Estimates, from a fitted model

# ML-estimated shear modulus G [GPa]; ML-estimated volume per atom [Å³]
FeSnTa: 69, 18.00
Ag0.92Li0.08GaGe5Se12: 14.3, 26.4
In13Si5: 17.4, 24.5
C3GaH9: 5.1, 10.19
Nb5Si4: 118, 15.55
Zr0.3Hf0.7: 47.8, 22.6
FeVAgO4: 36.2, 12.01
Al0.8Co6.2568Cu0.0632W0.88: 102, 11.55
Zn0.9Ni0.1: 44.5, 14.09
InNiSc2: 43.1, 19.09
MoZrY: 29.6, 23.0
YbC6Ge6: 94, 13.32
TaC0.744N0.186 (Fm-3m): 206, 10.93
Er2Pb3.05Ge2.85Sn0.15: 22.7, 23.8
YbCo2Zn20: 48.3, 14.99
IrPSe: 117, 16.23
BiNi2InHf2: 64, 19.06
AgAlMo2O8 (C2/m): 31.2, 13.74
LiNaBaO2: 37.1, 15.15
Ge0.3Si0.7N2: 222, 8.61
Ru2Sb4O13: 90, 11.43
Ni6Rb7F19 (P2_1/c): 37.1, 14.24
Cr2GeN: 84, 11.40
Y3N2: 56, 18.02
Ti2.97Ni0.03Al1.1C1.8: 123, 12.99
SnCs3F7: 10.5, 21.0
CdSCl0.003F0.057: 17.2, 24.3
Li2As2PdO7: 22.9, 12.81
Al0.8Co6.32W0.8536N0.0264: 101, 11.55
EuN0.15O0.85 (Fm-3m): 53, 17.41